## a-Hf0.73Si0.27O0.26N1.16
ML-r²SCAN+rVV10 results
remark: a learned potential made the glass
ρ: 8.62 g/cm^3

## LiSiBO4 [R3]
ML-r²SCAN results
static relative permittivity: 5.75

## Ca2SbH [P4/nmm], at 300 K
ML-r²SCAN results
lattice thermal conductivity κl in the absence of isotopic disorder: 4.7 W/mK

## BeSc2Se4 [P-43n], Sc on Se's site
ML-r²SCAN+rVV10 with HSE06 band edges results
remark: further charges may be stable
(0/-) thermodynamic transition level above the valence band edge: 1.88 eV